1. K4YNp3O12 in No. 229: ML-HSE06 predicted band gap 3.13 eV